V3SnC(001) surface in Cmcm by ML-r2SCAN -> work function φ 4.1 eV
Ba4RhAsBr2 in P2/m by ML-r2SCAN+rVV10 -> ΔE_f -1.5 eV atom⁻¹
SeO3 in Pnna by ML-r2SCAN (remark: without LO-TO splitting) -> highest-frequency Γ mode without LO–TO splitting 1010 cm-1
amorphous Si78W22 oxynitride with 78% N by ML-r2SCAN+rVV10 (remark: a learned potential made the glass) -> formation energy -1.3 eV atom⁻¹
AgSe2O5 in C2/c by ML-r2SCAN+rVV10 (remark: without LO-TO splitting) -> highest-frequency Γ mode without LO–TO splitting 839 cm-1
Ba3AlIn2Si3H3 in P-1 by ML-r2SCAN -> conduction-band effective mass 0.5 m_e
amorphous Mg79B21 oxide by ML-r2SCAN+rVV10 (remark: a learned potential made the glass) -> material density 2.8 g/cm3
amorphous SiO2/HfO2 gate stack with 75% In–25% V oxide dipole layer by ML-r2SCAN (remark: a learned potential made the glass; this method failed a lab check; the HfO2 is largely crystalline) -> ΔV_th -0.13 V
C9H14FNO in P-1 by ML-r2SCAN+rVV10 -> ΔE_f -0.3 eV atom⁻¹
Sn2TeS3 in Pmn21 by ML-r2SCAN+rVV10 -> G 19 GPa
double perovskite Sr2NdBiO6 by ML-r2SCAN -> conduction-band effective mass 0.7 m_e
Y4Mg3Sn3Pd4 in C2/m by ML-r2SCAN -> estimated energy band gap 0.0 eV
Tl2WO6 in Pbcn by ML-HSE06 -> estimated energy band gap 2.4 eV
interface between crystalline Ru3Rh and a-Al2O3, interfacial oxygen 4.5 nm⁻² by ML-r2SCAN (remark: a learned potential made the glass; this method failed a lab check) -> effective gate work function φ_m,eff 5.6 eV
LaBiB2S6O24 in Cc by ML-r2SCAN -> conduction-band effective mass 21 m_e
Ba3TiAs4 in Pnma, Mn(Ba) defect, in the growth environment that most promotes this defect by ML-r2SCAN with HSE06 band edges (remark: further charges may be stable) -> formation energy ΔE_f with the Fermi level at the center of the bandgap 1.5 eV